Estimates, from a fitted model

Similarly, the ML-estimated refractive index of Cs2Mg2S3O12 is 1.53.
Hint: K2ZnTeSe has an ML-estimated band gap of 3.03 eV.